Estimates from a network trained on simulations for real and hypothetical materials (not calculations):

Q: What does ML-r2SCAN give for tetragonal La<sub>2</sub>YRu<sub>4</sub>As<sub>3</sub> (P-4m2)?
A: The least unscreened plasma energy over polarisations is 2.16 eV.

Q: What does ML-r2SCAN give for monoclinic CuAl<sub>2</sub>GeO<sub>6</sub> (Cc) (T/K = 300)?
A: The lattice thermal conductivity is 8.0 W/(m K).

Task: estimate the ML-r²SCAN+rVV10 shifted to the HSE06 gap result for C28H28ZnCl2N8 (P1).
Answer: birefringence at 589 nm 0.231

Q: What does ML-r2SCAN give for tetragonal Ti<sub>2</sub>MoSi<sub>2</sub> (P4/mbm)?
A: The permittivity at 633 nm (ε2) is 20.8.

Q: What does ML-r2SCAN give for orthorhombic Mg<sub>6</sub>Zn<sub>4</sub>GeAs<sub>3</sub>N<sub>5</sub> (Cmc2<sub>1</sub>)?
A: The estimated least direct gap with spin-orbit coupling is 0.82 eV.

Task: estimate the ML-r2SCAN result for hexagonal Ba<sub>3</sub>(BrO<sub>3</sub>)(PO<sub>4</sub>) (P6<sub>3</sub>mc).
Answer: largest longitudinal e 0.49 C/m²

Q: What does ML-r²SCAN+rVV10 give for Sr2InSbS5 (Cmc21)?
A: The estimated least direct gap with spin-orbit coupling is 1.93 eV.

Task: estimate the ML-r2SCAN result for cubic Na<sub>2</sub>CeUSe<sub>6</sub> (Fm-3m).
Answer: r2SCAN gap without the coupling 0.42 eV

Task: estimate the ML-r2SCAN result for orthorhombic Tb<sub>3</sub>Pd<sub>4</sub>Ge<sub>4</sub> (Immm).
Answer: permittivity at 633 nm (ε1) 3.2

Q: What does ML-r2SCAN give for BaSrCaH2S2 (I4mm)?
A: The mean phonon frequency is 326 cm-1.

Q: What does ML-r2SCAN give for monoclinic Hf<sub>5</sub>O<sub>4</sub> (C2/m)?
A: The cohesive energy is 7.30 eV/atom.

Q: What does ML-r2SCAN give for CrUTiO6 (P312)?
A: The Poisson ratio is 0.315.